In₀.₅Al₀.₅As₀.₅₆₂₅P₀.₄₃₇₅/In₀.₃₁₂₅Al₀.₆₈₇₅As₀.₁₂₅Sb₀.₈₇₅ heterojunction, strained to GaSb (001) by ML-HSE06 + spin-orbit coupling (remark: this method failed a lab check) → conduction band lineup (In₀.₃₁₂₅Al₀.₆₈₇₅As₀.₁₂₅Sb₀.₈₇₅ measured from In₀.₅Al₀.₅As₀.₅₆₂₅P₀.₄₃₇₅) 0.67 eV
GaAs/In0.25Al0.625Ga0.125As on In0.75Al0.25As(001) by ML-HSE06 + spin-orbit coupling (remark: this method failed a lab check) → conduction band lineup (In₀.₂₅Al₀.₆₂₅Ga₀.₁₂₅As measured from GaAs) 0.52 eV
Al0.125Ga0.875As0.6875Sb0.3125/GaAs0.3125Sb0.6875 on In0.875Ga0.125P(001) by ML-HSE06 + spin-orbit coupling (remark: this method failed a lab check) → conduction band lineup (GaAs₀.₃₁₂₅Sb₀.₆₈₇₅ measured from Al₀.₁₂₅Ga₀.₈₇₅As₀.₆₈₇₅Sb₀.₃₁₂₅) 0.15 eV
In0.5Al0.5P/Zn0.9375Mg0.0625S on GaAs(001) by ML-HSE06 + spin-orbit coupling (remark: this method failed a lab check) → conduction band lineup (Zn₀.₉₃₇₅Mg₀.₀₆₂₅S measured from In₀.₅Al₀.₅P) 0.00 eV
GaN/In₀.₁₈₇₅Al₀.₄₃₇₅Ga₀.₃₇₅N heterojunction, strained to ZnO (0001) by ML-HSE06 + spin-orbit coupling (remark: this method failed a lab check) → conduction band lineup (In₀.₁₈₇₅Al₀.₄₃₇₅Ga₀.₃₇₅N measured from GaN) 0.02 eV
In₀.₁₂₅Al₀.₁₈₇₅Ga₀.₆₈₇₅As₀.₅Sb₀.₅/AlGaSb (62.5% Al) heterojunction, strained to AlSb (001) by ML-HSE06 + spin-orbit coupling (remark: this method failed a lab check) → conduction band lineup (Al₀.₆₂₅Ga₀.₃₇₅Sb measured from In₀.₁₂₅Al₀.₁₈₇₅Ga₀.₆₈₇₅As₀.₅Sb₀.₅) 0.82 eV
InAsSb (6.25% Sb)/GaAsP (18.75% P) heterojunction, strained to GaSb (001) by ML-HSE06 + spin-orbit coupling (remark: this method failed a lab check) → conduction band lineup (GaAs₀.₈₁₂₅P₀.₁₈₇₅ measured from InAs₀.₉₃₇₅Sb₀.₀₆₂₅) 0.26 eV
Al0.0625Ga0.9375As0.0625Sb0.9375/AlSb on InAs(110) by ML-HSE06 + spin-orbit coupling (remark: this method failed a lab check) → conduction band lineup (AlSb measured from Al₀.₀₆₂₅Ga₀.₉₃₇₅As₀.₀₆₂₅Sb₀.₉₃₇₅) 0.39 eV
Al0.4375Ga0.5625N/Cd0.125Zn0.875O on GaN(10−10) by ML-HSE06 + spin-orbit coupling (remark: this method failed a lab check) → conduction band lineup (Cd₀.₁₂₅Zn₀.₈₇₅O measured from Al₀.₄₃₇₅Ga₀.₅₆₂₅N) -1.08 eV
GaPSb (43.75% Sb)/SiGe (53.125% Ge) heterojunction, strained to Ge (001) by ML-HSE06 + spin-orbit coupling (remark: this method failed a lab check) → conduction band lineup (Si₀.₄₆₈₇₅Ge₀.₅₃₁₂₅ measured from GaP₀.₅₆₂₅Sb₀.₄₃₇₅) -0.54 eV
AlAs0.375P0.625/GaAs0.25P0.75 on GaAs(001) by ML-HSE06 + spin-orbit coupling (remark: this method failed a lab check) → conduction band lineup (GaAs₀.₂₅P₀.₇₅ measured from AlAs₀.₃₇₅P₀.₆₂₅) 0.32 eV
GaAsP (56.25% P)/AlAs heterojunction, strained to In₀.₁₂₅Al₀.₈₇₅As (001) by ML-HSE06 + spin-orbit coupling (remark: this method failed a lab check) → conduction band lineup (AlAs measured from GaAs₀.₄₃₇₅P₀.₅₆₂₅) -0.06 eV